The following values are all machine-learning estimates of the named functional's results, rather than calculations or measurements. Some random noise has been added.

In this work, the neutral-pair binding energy for the B-on-Si substitution with an interstitial Sc atom as its nearest neighbour in SiGe, ordered as zinc blende (the real alloy is random) at the ML-predicted HSE06 level is 1.62 eV.
The ML-predicted HSE06 number for the pair binding energy of a single Sc atom replacing Si next to Au at an interstitial site in silicon (remark: all defects neutral) is about 2.81 eV.
Property: interstitial-to-cluster binding energy; system: a vacancy with four Ge on neighbouring lattice sites in Si with an interstitial Zr atom attached (remark: all defects neutral); ML-predicted HSE06 value: about 2.9 eV.
For the nearest-neighbour configuration of the Ni_i defect and an interstitial Pd atom in Si, ML-predicted HSE06 gives the defect binding energy (pair and separate parts all uncharged, positive means bound) as 0.90 eV.
Result for the nearest-neighbour pair of interstitial Hf and As substituting for Si in SiGe, ordered as zinc blende (the real alloy is random), ML-predicted HSE06 level, binding energy (separated minus paired, all defects neutral): about 0.0 eV.
The ML-predicted HSE06 data give the binding energy (energy released when two neutral defects form a neutral pair) for S at an interstitial site adjacent to an interstitial H atom in SiGe as 0.93 eV.
For a system consisting of the 1NN complex of one Ni atom in an interstitial position with the Au-on-Ge substitution in SiGe, ordered as zinc blende (the real alloy is random), the ML-predicted HSE06 pair stabilization energy (energy saved by combining two neutral defects into a neutral complex) is 1.2 eV.
If you need the interstitial binding energy (relative to the existing neutral cluster and a distant neutral interstitial, positive if bound) for an interstitial W atom bound to a complex of one vacancy and three Sn on adjoining lattice sites in silicon, ML-predicted HSE06 gives 2.4 eV.
The short answer is that the ML-predicted HSE06 pair dissociation energy (energy needed to split the neutral pair into isolated neutral defects) for the Zr_Si substitutional defect adjacent to Sn on a host lattice site in silicon is about 1.0 eV.
ML-predicted HSE06 predicts the binding energy (neutral pair relative to its separate neutral parts, positive if bound) for the N_i defect and a single Cr interstitial on neighbouring sites in germanium to be 2.36 eV.
For the defect binding energy (pair and separate parts all uncharged, positive means bound) of silicon containing Cr at an interstitial site and one Hf atom in place of a host Si atom as nearest neighbours, ML-predicted HSE06 yields 1.68 eV.
The ML-predicted HSE06 value of the pair binding energy for one O atom in an interstitial position with Mg on a host lattice site as its nearest neighbour in Ge (remark: all defects neutral) is 1.1 eV.
The table lists the ML-predicted HSE06 neutral-state binding energy for Si with substitutional Nb on the Si site sitting right next to a single B interstitial as 2.37 eV.
